Neural-network predictions.

We ran ML-DFT-r2SCAN on LaRhPdAl₂ (space group P4/nmm, tetragonal) and found that its absorptive part of the interband relative permittivity at 1.5 eV is 21.0.

When Ba₃LaTl₂Fe₉O₂₁ (space group P2₁, monoclinic) is calculated with ML-r²SCAN+U, the molecular-field ordering temperature is 826 K.

When Tl4GeSe4 (space group C2/c) is calculated with ML-r²SCAN+rVV10, the energy separation between the two highest valence bands is 0.009 eV.

When Hf₈RhZn₃ (space group P4/mmm, tetragonal) is calculated with ML-DFT-r2SCAN, the crystal binding energy relative to isolated atoms is 5.39 eV atom⁻¹.

When NaK₂Cl₃ (space group Immm, orthorhombic) is calculated with ML-r²SCAN+SOC, the SOC-induced spin-splitting parameter α (conduction band) is 0.0000 eV Å.

When Li₂FeIn(As₂O₇)₂ (space group P1, triclinic) is calculated with ML-r²SCAN+U, the density of states effective mass of holes is 8.1 m_0.

When Al substituting for Zn (Al_Zn) in Sr₂ZnN₂ (space group I4/mmm, tetragonal) (Δμ at the growth limit of lowest defect ΔHf) is calculated with ML-r²SCAN with HSE06 band edges (remark: further charges may be stable), the formation energy E_f of the defect with charge -1 for a Fermi level at the top of the valence band is 3.23 eV.

We ran ML-DFT-r2SCAN on Nb₁₀Ge₆N (space group P3̄1m, trigonal) and found that its minimum Drude plasma frequency over polarization directions is 2.83 eV.

We ran ML-DFT-r2SCAN on CaAuGa2Ir (space group Imm2) and found that its C12 is 73 GPa.

We ran ML-r²SCAN+U on CuNiPt₂O₆ (space group Cmmm, orthorhombic) and found that its band gap pressure coefficient is 8 meV/GPa.

We ran ML-DFT-r2SCAN on RbIn5S8 (space group P1) and found that its ionic part of the relative permittivity is 8.9.

We ran ML-DFT-r2SCAN on Ba₃Fe₂O₈ (space group C2/c, monoclinic) and found that its predicted minimum direct band gap is 0.55 eV.

We ran ML-DFT-r2SCAN on Sr₆MnSn₂Se₂S₇ (space group Cm, monoclinic) and found that its m*h,∥c is 1.19 m_0.

When AgNdHfSe₄ (space group Imma, orthorhombic) is calculated with ML-DFT-HSE06, the atomic volume is 27.4 A^3/atom.

When K₈As₈Br₇ClF₂₄ (space group P2₁/m, monoclinic) is calculated with ML-r²SCAN shifted to the HSE06 gap, the Abbe number is 25.8.

When AmPO4 (space group P3112) is calculated with ML-r²SCAN+SOC, the linear spin-splitting coefficient for holes is 0.1097 eV Å.

When TlCeMnS₃ (space group Cmcm, orthorhombic) is calculated with ML-r²SCAN+rVV10 shifted to the HSE06 gap, the real refractive index (589 nm) is 2.55.

When K₃GeAs (space group P2₁/m, monoclinic) is calculated with ML-r²SCAN+rVV10, the min. plasma freq. is 0.26 eV.

When a Se vacancy (V_Se) in Ga₂GeSe₄S₂ (space group C2/c, monoclinic) (Δμ at the growth limit of lowest defect ΔHf) is calculated with ML-r²SCAN+rVV10 with HSE06 band edges (remark: further charges may be stable), the formation energy E_f of the defect with charge -1 for a Fermi level at the top of the valence band is 2.64 eV.

We ran ML-r²SCAN+rVV10 on Os(0001) on a SnO₂(100) substrate and found that its interfacial separation is 1.62 Å.

We ran ML-DFT-r2SCAN on Sc₆AuAl (space group P4/mmm, tetragonal) and found that its solar absorptance αs (opaque) is 43.5 %.

When LiAgO₂ (space group P4₂/mmc, tetragonal) is calculated with ML-DFT-r2SCAN, the ionic part of the relative permittivity is 4.9.

When ZnBr₃ (space group R3̄m, rhombohedral) is calculated with ML-r²SCAN+rVV10, the ab-plane hole mass is 3.02 m_0.

We ran ML-r²SCAN+rVV10 on C₁₆H₁₃ClN₂S (space group P1̄, triclinic) and found that its upper limit of the phonon spectrum is 3256 cm⁻¹.